ML-r2SCAN+rVV10 predicts that Ba3S [Pm-3m] has an interband contribution to ε2 at 1 eV of 15.6.
ML-r²SCAN predicts that the Hf-Ta-Ir compound HfTa₂Ir₉ [C2] has an interband contribution to ε2 at 1 eV of 31.2.
ML-r²SCAN gives AuSc₆Se₃O₂ [C2/m] an interband contribution to ε2 at 1 eV of 27.5.
ML-r2SCAN+rVV10 predicts that the erbium tantalum nitride ErTa₂N₄ [Pnma] has an interband contribution to ε2 at 1 eV of 8.3.